W$_{2}$C(111) covered by Au(111) was studied in ML-r2SCAN+rVV10 (remark: this method failed a lab check), where its ideal work of separation equals 2.89 J/m2. Within ML-r2SCAN+rVV10, Ir(111) on NiSi2(111) (fluorite structure) (remark: this method failed a lab check) is found to have an ideal work of separation of 3.98 J/m2. Within ML-r2SCAN+rVV10, SnO$_{2}$(101) covered by Ga(010) (remark: this method failed a lab check) is found to have an ideal work of separation of 1.89 J/m2. Pd(111) on HfC(001) (rock salt structure) was studied in ML-r2SCAN+rVV10 (remark: this method failed a lab check), where its ideal work of separation equals 3.27 J/m2. Within ML-r2SCAN+rVV10, Ce(111) on Re-ended ReB2(0001) (rhenium diboride structure) (remark: this method failed a lab check) is found to have an ideal work of separation of 3.67 J/m2. Within ML-r2SCAN+rVV10, LiTaO$_{3}$(11−20) covered by CuPd(110) (remark: this method failed a lab check) is found to have an ideal work of separation of 1.23 J/m2. polar orthorhombic hafnia-structured HfO$_{2}$(100) covered by TiN(001) was studied in ML-r2SCAN+rVV10 (remark: this method failed a lab check), where its ideal work of separation equals 1.60 J/m2. Li$_{2}$O(110) covered by Na(110) was studied in ML-r2SCAN+rVV10 (remark: this method failed a lab check), where its ideal work of separation equals 0.47 J/m2. CoSi(110) covered by Al$_{3}$Sc(111) was studied in ML-r2SCAN+rVV10 (remark: this method failed a lab check), where its ideal work of separation equals 2.62 J/m2. Cu(111) on KBr(110) (rock salt structure) was studied in ML-r2SCAN+rVV10 (remark: this method failed a lab check), where its ideal work of separation equals 0.47 J/m2. Within ML-r2SCAN+rVV10, Mo-terminated Mo$_{2}$B(001) covered by Sn(100) (remark: this method failed a lab check) is found to have an ideal work of separation of 3.22 J/m2. MoO$_{3}$(100) covered by In(101) was studied in ML-r2SCAN+rVV10 (remark: this method failed a lab check), where its ideal work of separation equals 0.72 J/m2. Within ML-r2SCAN+rVV10, LaAlO$_{3}$(10−14) covered by Cu$_{3}$Au(111) (remark: this method failed a lab check) is found to have an ideal work of separation of 1.04 J/m2. Within ML-r2SCAN+rVV10, TiAl-terminated Ti$_{3}$AlN(001) covered by Au(001) (remark: this method failed a lab check) is found to have an ideal work of separation of 3.54 J/m2. TiN(001) on LiCl(110) (rock salt structure) was studied in ML-r2SCAN+rVV10 (remark: this method failed a lab check), where its ideal work of separation equals 0.47 J/m2. Within ML-r2SCAN+rVV10, Pb(111) on Mo-ended Mo3Si(001) (A15 structure) (remark: this method failed a lab check) is found to have an ideal work of separation of 2.02 J/m2. Within ML-r2SCAN+rVV10, Sr(001) on CoO-ended PtCoO2(01−11) (delafossite structure) (remark: this method failed a lab check) is found to have an ideal work of separation of 2.96 J/m2. Within ML-r2SCAN+rVV10, Al-terminated Ti$_{2}$AlC(0001) covered by Mg(0001) (remark: this method failed a lab check) is found to have an ideal work of separation of 1.66 J/m2. RhSi(110) covered by La(111) was studied in ML-r2SCAN+rVV10 (remark: this method failed a lab check), where its ideal work of separation equals 3.11 J/m2. LiGaO$_{2}$(010) covered by Au(111) was studied in ML-r2SCAN+rVV10 (remark: this method failed a lab check), where its ideal work of separation equals 0.92 J/m2. Within ML-r2SCAN+rVV10, LiTaO$_{3}$(11−20) covered by Sc(0001) (remark: this method failed a lab check) is found to have an ideal work of separation of 2.84 J/m2. Within ML-r2SCAN+rVV10, V$_{2}$C(111) covered by Ru(0001) (remark: this method failed a lab check) is found to have an ideal work of separation of 4.46 J/m2. V-terminated VB$_{2}$(0001) covered by Ca(001) was studied in ML-r2SCAN+rVV10 (remark: this method failed a lab check), where its ideal work of separation equals 2.10 J/m2. Within ML-r2SCAN+rVV10, LaB$_{6}$(111) covered by V(110) (remark: this method failed a lab check) is found to have an ideal work of separation of 3.55 J/m2.